{"compound": "glassy Al-Si-Zr-O-N (cation ratio Al:Si:Zr = 67:24:9, N/(N+O) = 0.82)", "method": "ML-r2SCAN", "remark": "a learned potential made the glass", "static dielectric constant": 11.4}